Approximate values from a learned model for materials that may not exist (not first-principles results)

Calculations on SiO$_{2}$/HfO$_{2}$ (amorphous, oxide dipole layer with Dy/Sn = 50/50) with ML-DFT-r2SCAN (remark: a learned potential made the glass; this method failed a lab check; the HfO2 is largely crystalline) yield a shift in threshold voltage of -0.20 V.
Calculations on SiO$_{2}$/HfO$_{2}$ (amorphous, oxide dipole layer with Y/V = 75/25) with ML-DFT-r2SCAN (remark: a learned potential made the glass; this method failed a lab check; the HfO2 is largely crystalline) yield a shift in threshold voltage of -0.31 V.
With ML-DFT-r2SCAN, we obtain for amorphous SiO2/HfO2 with an oxide layer of 75% Mo and 25% Dy (remark: a learned potential made the glass; this method failed a lab check; the HfO2 is largely crystalline) a shift in threshold voltage of -0.24 V.
With ML-DFT-r2SCAN, we obtain for amorphous SiO2/HfO2 with an oxide layer of 75% Ti and 25% Mg (remark: a learned potential made the glass; this method failed a lab check; the HfO2 is largely crystalline) a shift in threshold voltage of -0.13 V.
With ML-DFT-r2SCAN, we obtain for SiO$_{2}$/HfO$_{2}$ (amorphous, oxide dipole layer with Gd/Cs = 75/25) (remark: a learned potential made the glass; this method failed a lab check; the HfO2 is largely crystalline) a shift in threshold voltage of -0.79 V.
Calculations on SiO$_{2}$/HfO$_{2}$ (amorphous, oxide dipole layer with Ca/Ba = 75/25) with ML-DFT-r2SCAN (remark: a learned potential made the glass; this method failed a lab check; the HfO2 is largely crystalline) yield a shift in threshold voltage of -1.05 V.
Calculations on amorphous SiO2/HfO2 with an oxide layer of 75% Ta and 25% Sc with ML-DFT-r2SCAN (remark: a learned potential made the glass; this method failed a lab check; the HfO2 is largely crystalline) yield a shift in threshold voltage of -0.12 V.
Calculations on SiO$_{2}$/HfO$_{2}$ (amorphous, oxide dipole layer with Sc/Th = 50/50) with ML-DFT-r2SCAN (remark: a learned potential made the glass; this method failed a lab check; the HfO2 is largely crystalline) yield a shift in threshold voltage of -0.26 V.
With ML-DFT-r2SCAN, we obtain for amorphous SiO2/HfO2 with an oxide layer of 75% Sn and 25% Ba (remark: a learned potential made the glass; this method failed a lab check; the HfO2 is largely crystalline) a shift in threshold voltage of -0.44 V.
Calculations on SiO$_{2}$/HfO$_{2}$ (amorphous, oxide dipole layer with Ra/Mg = 75/25) with ML-DFT-r2SCAN (remark: a learned potential made the glass; this method failed a lab check; the HfO2 is largely crystalline) yield a shift in threshold voltage of -1.00 V.
Calculations on SiO$_{2}$/HfO$_{2}$ (amorphous, oxide dipole layer with Ag/W = 75/25) with ML-DFT-r2SCAN (remark: a learned potential made the glass; this method failed a lab check; the HfO2 is largely crystalline) yield a shift in threshold voltage of -0.87 V.
With ML-DFT-r2SCAN, we obtain for amorphous SiO2/HfO2 with an oxide layer of 75% Nb and 25% Nd (remark: a learned potential made the glass; this method failed a lab check; the HfO2 is largely crystalline) a shift in threshold voltage of -0.24 V.
With ML-DFT-r2SCAN, we obtain for SiO$_{2}$/HfO$_{2}$ (amorphous, oxide dipole layer with Lu/Ti = 50/50) (remark: a learned potential made the glass; this method failed a lab check; the HfO2 is largely crystalline) a shift in threshold voltage of -0.09 V.
With ML-DFT-r2SCAN, we obtain for SiO$_{2}$/HfO$_{2}$ (amorphous, oxide dipole layer with Ce/Sc = 75/25) (remark: a learned potential made the glass; this method failed a lab check; the HfO2 is largely crystalline) a shift in threshold voltage of -0.44 V.
Calculations on SiO$_{2}$/HfO$_{2}$ (amorphous, oxide dipole layer with Ca/B = 75/25) with ML-DFT-r2SCAN (remark: a learned potential made the glass; this method failed a lab check; the HfO2 is largely crystalline) yield a shift in threshold voltage of -0.72 V.
Calculations on SiO$_{2}$/HfO$_{2}$ (amorphous, oxide dipole layer with Ba/La = 75/25) with ML-DFT-r2SCAN (remark: a learned potential made the glass; this method failed a lab check; the HfO2 is largely crystalline) yield a shift in threshold voltage of -1.21 V.
With ML-DFT-r2SCAN, we obtain for SiO$_{2}$/HfO$_{2}$ (amorphous, oxide dipole layer with Tc/Ti = 75/25) (remark: a learned potential made the glass; this method failed a lab check; the HfO2 is largely crystalline) a shift in threshold voltage of -0.18 V.
Calculations on amorphous SiO2/HfO2 with an oxide layer of 75% Zr and 25% Li with ML-DFT-r2SCAN (remark: a learned potential made the glass; this method failed a lab check; the HfO2 is largely crystalline) yield a shift in threshold voltage of -0.36 V.
Calculations on SiO$_{2}$/HfO$_{2}$ (amorphous, oxide dipole layer with Ca/Tc = 50/50) with ML-DFT-r2SCAN (remark: a learned potential made the glass; this method failed a lab check; the HfO2 is largely crystalline) yield a shift in threshold voltage of -0.57 V.
With ML-DFT-r2SCAN, we obtain for SiO$_{2}$/HfO$_{2}$ (amorphous, oxide dipole layer with Cs/Te = 50/50) (remark: a learned potential made the glass; this method failed a lab check; the HfO2 is largely crystalline) a shift in threshold voltage of -1.50 V.
Calculations on SiO$_{2}$/HfO$_{2}$ (amorphous, oxide dipole layer with Ho/Sc = 75/25) with ML-DFT-r2SCAN (remark: a learned potential made the glass; this method failed a lab check; the HfO2 is largely crystalline) yield a shift in threshold voltage of -0.30 V.
With ML-DFT-r2SCAN, we obtain for amorphous SiO2/HfO2 with an oxide layer of 50% Gd and 50% Pa (remark: a learned potential made the glass; this method failed a lab check; the HfO2 is largely crystalline) a shift in threshold voltage of -0.22 V.
Calculations on SiO$_{2}$/HfO$_{2}$ (amorphous, oxide dipole layer with Yb/Mg = 75/25) with ML-DFT-r2SCAN (remark: a learned potential made the glass; this method failed a lab check; the HfO2 is largely crystalline) yield a shift in threshold voltage of -0.29 V.
With ML-DFT-r2SCAN, we obtain for SiO$_{2}$/HfO$_{2}$ (amorphous, oxide dipole layer with Nb/Sc = 75/25) (remark: a learned potential made the glass; this method failed a lab check; the HfO2 is largely crystalline) a shift in threshold voltage of -0.14 V.
Calculations on SiO$_{2}$/HfO$_{2}$ (amorphous, oxide dipole layer with Cs/Sc = 50/50) with ML-DFT-r2SCAN (remark: a learned potential made the glass; this method failed a lab check; the HfO2 is largely crystalline) yield a shift in threshold voltage of -1.09 V.
With ML-DFT-r2SCAN, we obtain for SiO$_{2}$/HfO$_{2}$ (amorphous, oxide dipole layer with Be/Pr = 50/50) (remark: a learned potential made the glass; this method failed a lab check; the HfO2 is largely crystalline) a shift in threshold voltage of -0.33 V.
With ML-DFT-r2SCAN, we obtain for SiO$_{2}$/HfO$_{2}$ (amorphous, oxide dipole layer with B/Ta = 50/50) (remark: a learned potential made the glass; this method failed a lab check; the HfO2 is largely crystalline) a shift in threshold voltage of -0.22 V.
Calculations on amorphous SiO2/HfO2 with an oxide layer of 75% Tb and 25% Ag with ML-DFT-r2SCAN (remark: a learned potential made the glass; this method failed a lab check; the HfO2 is largely crystalline) yield a shift in threshold voltage of -0.70 V.
With ML-DFT-r2SCAN, we obtain for SiO$_{2}$/HfO$_{2}$ (amorphous, oxide dipole layer with Ho/Pr = 75/25) (remark: a learned potential made the glass; this method failed a lab check; the HfO2 is largely crystalline) a shift in threshold voltage of -0.42 V.
With ML-DFT-r2SCAN, we obtain for SiO$_{2}$/HfO$_{2}$ (amorphous, oxide dipole layer with Rb/Hg = 75/25) (remark: a learned potential made the glass; this method failed a lab check; the HfO2 is largely crystalline) a shift in threshold voltage of -1.89 V.
Calculations on SiO$_{2}$/HfO$_{2}$ (amorphous, oxide dipole layer with Nb/U = 75/25) with ML-DFT-r2SCAN (remark: a learned potential made the glass; this method failed a lab check; the HfO2 is largely crystalline) yield a shift in threshold voltage of -0.26 V.
With ML-DFT-r2SCAN, we obtain for amorphous SiO2/HfO2 with an oxide layer of 50% Ce and 50% Sr (remark: a learned potential made the glass; this method failed a lab check; the HfO2 is largely crystalline) a shift in threshold voltage of -0.73 V.